Surrogate-model predictions for known or invented materials (not simulated directly).

Calculations on substitutional As on the Te site in tellurium dioxide (TeO2) [No. 15] with ML-DD-RSH-CAM (remark: further charges may be stable) yield an acceptor ionization energy (0/−1) of 1.6 eV.